Rough figures, taken from calculations and perturbed at random

Within approximate HSE06, a nearest-neighbor pair of B on the Si site and B at a Si site in sinoite (Si2N2O) is found to have a -1/-2 ionization level above the VBM of 2.39 eV.

The first-neighbour pair formed by an extra H atom between lattice sites and the F_O substitutional defect in cubic Sc2O3 [Ia-3] was studied in approximate HSE06, where its location of ε(+2/0) above the valence band edge equals 3.74 eV.

The nearest-neighbour configuration of the V_In defect and Si at a site normally held by In in bixbyite In2O3 [Ia-3] was studied in approximate HSE06 (remark: the host may rearrange around Si_In–v_In(+2); the host may rearrange around Si_In–v_In(+1)), where its +2/+1 charge-state transition energy above the VBM equals 0.74 eV.

Within approximate HSE06, an extra N atom between lattice sites with the Si-on-Hf substitution as its nearest neighbour in monoclinic HfO2 is found to have a thermodynamic charge transition level (+2/+1) from the valence band of 2.58 eV.

The 1NN complex of Zn substituting for Ga with Zn substituting for Ga in zinc-blende GaAs was studied in approximate HSE06, where its transition level for -1/-2 relative to the VBM equals 0.19 eV.

Mg on C's site next to Sn on C's site in diamond (C) was studied in approximate HSE06, where its position of the +2/+1 level above the VBM equals -0.08 eV.

Within approximate HSE06, a complex of a missing N atom and a H atom at an interstitial site in wurtzite AlN [P63mc] (remark: at or just beyond a band edge in HSE06) is found to have a position of the -2/-3 level above the VBM of 6 eV.

A B atom occupying a Ge site next to a vacancy on the Ge site in germanium was studied in approximate HSE06, where its -1/-2 ionization level above the VBM equals 0.7 eV.